Learned estimates of DFT results for known or invented materials (not first-principles results):

Crystal & Space group & Theory & Bulk modulus [GPa] \\
\hline
ZrBaC & P4_2/mmc, tetragonal & ML-r2SCAN & 48.5 \\